A machine-learned model estimated all of the following values to approximate the stated functional; they are not calculations or measurements. Some random noise has been added.

What does ML-predicted HSE06 give for the trapping energy (energy released when the neutral cluster binds one more neutral interstitial) of the In3V cluster in Si with the Mo interstitial attached? 1.83 eV.
The ML-predicted HSE06 prediction for the neutral-pair binding energy (positive when the pair is more stable than its separate neutral parts) of Sn on the Si sublattice directly beside one F atom in an interstitial position in SiGe (F-43m) is 1.1 eV.
With the ML-predicted HSE06 functional, the incremental interstitial binding energy for one Cl atom in an interstitial position held at the Sn4V complex in Si (Fd-3m) (remark: all defects neutral) works out to about 1.6 eV.
Question: For interstitial Zr held at a vacancy decorated with two C on adjacent substitutional sites in germanium, what is the interstitial detachment energy (cost of moving the added interstitial far from the cluster, all species neutral) in ML-predicted HSE06? Answer: 5.6 eV.
If you need the pair dissociation energy (energy needed to split the neutral pair into isolated neutral defects) for SiGe, ordered as zinc blende (the real alloy is random) with Mn at an interstitial site sitting right next to Zr substituting for Ge, ML-predicted HSE06 gives 1.13 eV.
Using ML-predicted HSE06, we find that the neutral-state binding energy for a pair of adjacent defects in SiGe (F-43m) comprising one W atom in an interstitial position and substitutional H on the Si site is 2.13 eV.
Method: ML-predicted HSE06; property: defect-pair binding energy; structure: one Cl atom in an interstitial position and one Ru atom in an interstitial position side by side in Ge (Fd-3m) (remark: all defects neutral); value: about 0.57 eV.
The attachment energy (one extra neutral interstitial joining a neutral cluster, positive if bound) for Ni at an interstitial site bound to a dopant-vacancy complex of composition B3V in germanium, according to ML-predicted HSE06, is about 2.6 eV.
For the association energy (energy released on pairing, with all species neutral) for SiGe containing one Bi atom in place of a host Ge atom and one Nb atom in place of a host Si atom as nearest neighbours, the ML-predicted HSE06 value is 1.47 eV.
In the ML-predicted HSE06 description of a defect pair in Si (Fd-3m) with the C interstitial next to Mo on the Si sublattice, the pair stabilization energy (energy saved by combining two neutral defects into a neutral complex) is 2.39 eV.
System: P substituting for Ge in the first coordination shell of Cd substituting for Si in SiGe (F-43m); functional: ML-predicted HSE06; neutral binding energy (referenced to the two isolated neutral defects, positive if pairing is favoured): 1.7 eV.
Applied to substitutional Mg on the Si site immediately neighbouring one S atom in place of a host Ge atom in SiGe (F-43m), ML-predicted HSE06 gives the neutral binding energy (referenced to the two isolated neutral defects, positive if pairing is favoured) as about 3.0 eV.
Using ML-predicted HSE06, we find that the cluster binding energy (isolated neutral vacancy and dopants minus the neutral cluster) for a vacancy whose nearest neighbours include two Ge and two Al in silicon is 3.7 eV.
